Output of a DFT surrogate for possibly hypothetical materials (not simulated directly)

- InS (Pnnm, orthorhombic), neutral S monovacancy, S-rich: ML-r2SCAN meta-GGA formation energy E_f 2.56 eV